monoclinic PbTi3O7(001) on orthorhombic CsPbBr3(010); ML-r2SCAN+rVV10 with HSE06 band edges; valence offset (film less substrate): -1.67 eV
cubic InSb(110) on tetragonal PtS(101); ML-r2SCAN+rVV10 with HSE06 band edges; valence offset (film less substrate): 0.62 eV